Estimated by a model fitted to DFT

polar orthorhombic HfO2, vacant O site next to the Ba-on-Hf substitution by surrogate HSE06 (remark: shallow levels aren't counted) => energy of the +2/0 transition above the valence band top 1 eV
HfZrO4 in Pc, Fe_Hf-In_Zr pair, an ordered alloy by ML-predicted HSE06 (remark: shallow levels aren't counted) => 0/-1 thermodynamic level (from VBM) 0.98 eV